Estimated by a model fitted to DFT

* Pb(001) on C-ended Ti3AlC(001) (antiperovskite structure): estimated r2SCAN+rVV10 (remark: this method has passed no lab check, and failed one on pairs that react) work of separation (WoS) 1.58 J m⁻²